ML-r2SCAN predicts that orthorhombic ZnCu$_2$SiSe$_4$ has a vibrational contribution to the free energy at 600 K of -162 meV per atom.
ML-r2SCAN predicts that Sb$_{10}$AsOsRu$_6$ (R3, #146) has a vibrational contribution to the free energy at 600 K of -157 meV per atom.
ML-r2SCAN gives Eu$_2$Cs$_3$F$_9$ (P6$_3$/mmc, #194) a vibrational contribution to the free energy at 600 K of -168 meV per atom.
ML-r2SCAN+U gives MnPdNiF$_6$ (P4$_2$nm, #102) a vibrational contribution to the free energy at 600 K of -95 meV per atom.
ML-r2SCAN gives NiF$_3$ (Pmmm, #47) a vibrational contribution to the free energy at 600 K of -58 meV per atom.
ML-r2SCAN gives AgTl$_2$F$_4$ (Cmce, #64) a vibrational contribution to the free energy at 600 K of -209 meV per atom.
ML-r2SCAN gives ordered Mg$_{0.75}$Cd$_{0.25}$S (P$\bar{4}$3m, #215) a vibrational contribution to the free energy at 600 K of -115 meV per atom.
ML-r2SCAN gives CaMg3Ru4O12 (Im-3) a vibrational contribution to the free energy at 600 K of -34 meV per atom.
ML-r2SCAN predicts that La6AsPO14 (Cmcm) has a vibrational contribution to the free energy at 600 K of -65 meV per atom.
ML-r2SCAN predicts that BiNbBSbO$_8$ (P4bm, #100) has a vibrational contribution to the free energy at 600 K of -27 meV per atom.
ML-r2SCAN+rVV10 gives YErS$_3$ (Pnma, #62) a vibrational contribution to the free energy at 600 K of -140 meV per atom.
ML-r2SCAN predicts that Mo$_5$Ho$_3$Y$_2$O$_{20}$F$_5$ (Cmmm, #65) has a vibrational contribution to the free energy at 600 K of -57 meV per atom.
ML-r2SCAN+rVV10 predicts that C$_6$H$_4$Cl$_2$CuN$_2$Te (P2$_1$/m, #11) has a vibrational contribution to the free energy at 600 K of 69 meV per atom.
ML-r2SCAN predicts that Na$_3$PO$_4$ (P2$_1$3, #198) has a vibrational contribution to the free energy at 600 K of -46 meV per atom.
ML-r2SCAN gives Ga$_4$CdO$_7$ (C2/c, #15) a vibrational contribution to the free energy at 600 K of -52 meV per atom.
ML-r2SCAN gives Sr10(PO4)6S (P-3) a vibrational contribution to the free energy at 600 K of -46 meV per atom.
ML-r2SCAN gives SnNiF$_6$ (P$\bar{1}$, #2) a vibrational contribution to the free energy at 600 K of -80 meV per atom.
ML-r2SCAN+U predicts that AlFeGeO$_5$ (Cmc2$_1$, #36) has a vibrational contribution to the free energy at 600 K of -7 meV per atom.
ML-r2SCAN predicts that ZnSrGe (P6$_3$/mmc, #194) has a vibrational contribution to the free energy at 600 K of -195 meV per atom.
ML-r2SCAN predicts that BaMg4Si3 (P4/mmm) has a vibrational contribution to the free energy at 600 K of -117 meV per atom.
ML-r2SCAN gives HfAsO$_4$F (C2/c, #15) a vibrational contribution to the free energy at 600 K of -46 meV per atom.
ML-r2SCAN gives Hg$_3$Ba$_4$GeO$_9$ (Pm$\bar{3}$n, #223) a vibrational contribution to the free energy at 600 K of -137 meV per atom.
ML-r2SCAN gives YPS4 (I41/acd) a vibrational contribution to the free energy at 600 K of -107 meV per atom.
ML-r2SCAN gives Sr6GaRu2O12 (C2/m) a vibrational contribution to the free energy at 600 K of -82 meV per atom.
ML-r2SCAN predicts that Pb$_3$SnBaS$_9$ (P$\bar{6}$c2, #188) has a vibrational contribution to the free energy at 600 K of -180 meV per atom.
ML-r2SCAN predicts that CoFe$_4$ (Fmmm, #69) has a vibrational contribution to the free energy at 600 K of -101 meV per atom.
ML-r2SCAN predicts that InMnNd$_3$S$_7$ (P6$_3$, #173) has a vibrational contribution to the free energy at 600 K of -151 meV per atom.
ML-r2SCAN gives NdSbO$_4$ (P2/c, #13) a vibrational contribution to the free energy at 600 K of -48 meV per atom.
ML-r2SCAN gives Cu$_4$In$_2$La$_9$Sr$_3$ (P$\bar{3}$m1, #164) a vibrational contribution to the free energy at 600 K of -263 meV per atom.
ML-r2SCAN gives CaLaB$_3$O$_7$ (R32, #155) a vibrational contribution to the free energy at 600 K of 7 meV per atom.
ML-r2SCAN gives PbCuF$_6$ (C2/c, #15) a vibrational contribution to the free energy at 600 K of -110 meV per atom.
ML-r2SCAN gives Zr2OsPtSb2 (P-4m2) a vibrational contribution to the free energy at 600 K of -162 meV per atom.